Estimated by a model fitted to DFT

| Compound | Method | W_sep [J/m²] |
|---|---|---|
| monoclinic Ca3V2O8(11-2) on top of tetragonal Cu2ZnGeSe4(103) | ML-r²SCAN+rVV10 | 0.74 |
| cubic Co2MnSi(110) on top of tetragonal V3B2(100) | ML-r²SCAN+rVV10 | 4.69 |